crystal; space group; method; remark; result
Fr2In2As2O7; P-3m1; ML-r2SCAN; -; hole effective mass 8.3 m_0
amorphous As25Ge25S50; -; ML-r2SCAN+D3; a learned potential made the glass; estimated band gap excluding tail states 1.86 eV